Machine-learning estimates, not calculations

surrogate r2SCAN+rVV10 run on TiO(201) (C2/m) on top of YPd3(110) (Pm-3m) finished: work of separation = 2.86 J/m2
surrogate r2SCAN+rVV10 run on F-43m NiMnSb(100) on Im-3m K(100) finished: work of separation = 1.17 J/m2